{"compound": "Sn3Zn", "space_group": "Pbam", "method": "ML-r²SCAN", "interband ε2 at 1.5 eV": 38}